| formula | symmetry | method | interband ε2 (0.75 eV) |
|---|---|---|---|
| Ag3ZnBe | C2/m | ML-r²SCAN | 42 |
| Ti3Rh2N | Cmmm | ML-r²SCAN | 44 |
| Co4Pd2Au5 | P2/m | ML-r²SCAN | 59 |
| Dy2Ni9Au4N4 | Imm2 | ML-r²SCAN | 40 |
| Co3Sn3Si4 | Im-3m | ML-r²SCAN | 27 |
| Cr2RhIr | Cmmm | ML-r²SCAN | 64 |
| TiNb2 | I4/mmm | ML-r²SCAN | 67 |
| ScIrAgSi2 | I-4m2 | ML-r²SCAN | 43 |
| HfTiPd | P4/mmm | ML-r²SCAN | 37 |
| Mn2VTe4 | C2/m | ML-r2SCAN+rVV10 | 23 |
| Ge2AsTe | P63mc | ML-r²SCAN | 6 |
| Th3PaC4 | C2/m | ML-r²SCAN | 23 |
| Sr2PtCu8 | Immm | ML-r²SCAN | 46 |
| Ca2Ir6B | Fm-3m | ML-r²SCAN | 64 |
| Sr2WSn2 | C2/m | ML-r²SCAN | 17 |
| LaPr2AlZn16Au10 | Fdd2 | ML-r²SCAN | 72 |
| La2AuZn2 | Amm2 | ML-r²SCAN | 60 |
| GdF3Pt2 | P6/mmm | ML-r²SCAN | 3.3 |
| LiEuH3 | Pm-3m | ML-r²SCAN | 5 |
| EuAl2Sb2 | I4/mmm | ML-r²SCAN | 14 |
| U2InP | R-3m | ML-r²SCAN | 40 |
| LuSc3Pd4Pt4 | C2/m | ML-r²SCAN | 42 |
| SrCo3In2 | P6/mmm | ML-r²SCAN | 32 |
| Hf2CuZn6 | P-3m1 | ML-r²SCAN | 63 |